Learned estimates of DFT results for possibly hypothetical materials (not first-principles results)

Compound & Functional & Remark & Work of separation W_sep without relaxation [J/m2] \\
\hline
CaRu on amorphous HfSiO4 with 2 O/nm² between them & ML-r²SCAN & a learned potential made the glass & 2.2 \\
a-HfO2 with a crystalline WZrC2 overlayer, interfacial oxygen 7 nm⁻² & ML-r²SCAN & a learned potential made the glass & 2.5 \\
a-Al2O3 with a crystalline Ti3Mg overlayer, interfacial oxygen 4.5 nm⁻² & ML-r²SCAN & a learned potential made the glass & 2.8 \\
a-HfO2 with a Bi3Mn overlayer, interfacial oxygen 7 nm⁻² & ML-r²SCAN & a learned potential made the glass & 2.4 \\
a-ZrO2 with a crystalline CdTi overlayer & ML-r²SCAN & a learned potential made the glass & 3.1 \\
a-ZrO2 with a Ti3Ag overlayer, interfacial oxygen 4.5 nm⁻² & ML-r²SCAN & a learned potential made the glass & 3.9 \\
a-HfSiO4 with an Al3Zn overlayer & ML-r²SCAN & a learned potential made the glass & 1.2 \\
largely disordered Be3Ni on amorphous ZrO2 & ML-r²SCAN & a learned potential made the glass & 3.5 \\